Compound, Space group, System, Method, Remark, Result
W3Ru electrode on a-ZrO2, -, -, ML-DFT (r2SCAN), a learned potential made the glass; this method failed a lab check, effective work function 4.14 eV
"Al0.5Ga0.5As0.875Sb0.125/Al0.375Ga0.625As0.125P0.875 heterostructure, strained to Ge (001)", -, -, ML-HSE06+SOC, this method failed a lab check, ΔEv (first layer relative to the second layer) 0.39 eV
CaMg2Se6O15 (100) surface, "P2_1, no. 4", -, ML-DFT (r2SCAN), -, IP 7.11 eV
ZrS3 monolayer on a PtTe electrode, -, -, ML-r2SCAN+rVV10, -, work of adhesion W_adh for rigid separation 0.30 J m⁻²
Zr2Si(101) (I4/mcm)/CsAuCl3(001) (I4/mmm) contact, -, -, ML-r2SCAN+rVV10 with HSE06 band edges, this method failed a lab check, electron Schottky barrier -0.04 eV
Fm-3m Pt(111) on P42/nmc Zn3P2(001), -, -, ML-r2SCAN+rVV10 with HSE06 band edges, this method failed a lab check, electron Schottky barrier 0.82 eV
RbLi2Sc3O6, P2/m, (10-1) surface, ML-r2SCAN+U, -, IP 4.62 eV
a-InGeSe (atomic ratio In:Ge:Se = 42:42:16), -, -, ML-DFT (r2SCAN), a learned potential made the glass, static dielectric constant 27.7